Neural-network predictions for possibly hypothetical materials.

crystal	space group	system	method	remark	result
HfMg4ZrBe4N8	R3	-	ML-DFT (r2SCAN)	-	predicted band gap 2.79 eV
Mo₈₆Fe₁₄ glass	-	-	ML-DFT (r2SCAN)	a learned potential made the glass	density (d) 9.73 g/cm3
Cd4TeSe3	R3m	-	ML-r²SCAN+rVV10	-	electron effective mass m* 0.096 m₀
YOF (0001)/Sr₂TiO₄ (001) heterostructure, coincidence cell 2	-	-	ML-r²SCAN+rVV10 with HSE06 band edges	-	VBO (YOF relative to Sr₂TiO₄) -2.33 eV
25.8In₂O₃·45.3GeO₂·28.9ZrO₂ glass	-	-	ML-r²SCAN+rVV10	a learned potential made the glass	formation energy per atom (E_form) -2.21 eV/atom
LaO₆PaSr₂	P2₁/c, #14	V_Pa defect, in the growth that favours it most	ML-r²SCAN with HSE06 band edges	further charges may be stable	ΔHf (EF = E_VBM + Eg/2) 3.82 eV
MgTi3Th9	C2/c	-	ML-r²SCAN+U	-	incompressibility 57 GPa
Si₀.₆₅Ta₀.₃₅O₁.₂₀₃N₀.₆₄₈ glass	-	-	ML-DFT (r2SCAN)	a learned potential made the glass	predicted Eg (with band tails) 2.40 eV
CdO₄U	R-3m, #166	U/Cd site exchange, charge: 0	ML-DFT (r2SCAN)	-	total energy change on exchanging the positions of two nearby atoms 2.54 eV
SmRh (110) on BP (110)	-	-	ML-r²SCAN+rVV10 with HSE06 band edges	this method failed a lab check; 4f levels left out	n-SBH 1.17 eV
SrAl₄O₇ (001) grown on SnO (001)	-	-	ML-r²SCAN+rVV10	this method failed a lab check	interfacial work of separation 0.49 J m⁻²
CdTe (111)B grown on WSe₂ (0001)	-	-	ML-r²SCAN+rVV10	this method failed a lab check	interfacial work of separation 0.29 J m⁻²